These calculated values have been blurred a little, so none is exact

Calculations on interstitial Al atoms in the +1 charge state in BN (F-43m) (zinc-blende) with approximate HSE06 (remark: At the highest saddle the closed shell isn't the lowest electronic state) yield a migration barrier (in all three dimensions) of 4.05 eV.
Calculations on Nb(Ge) diffusing via V(Ge) in the -3 charge state in rutile GeO2 with approximate HSE06 yield a rate-limiting migration barrier (along [0 0 1]) of 4.39 eV.
Calculations on Cl atom at an interstitial site in charge state -1 in ZnS (zinc-blende) with approximate HSE06 yield a long-range migration barrier (in all three dimensions) of 0.22 eV.
Calculations on the interstitial Pt atom carrying total charge +2 in SiO2 (P3221) (α-quartz) with approximate HSE06 yield a kinetic barrier to long-range diffusion (along [0 0 1]) of 0.66 eV.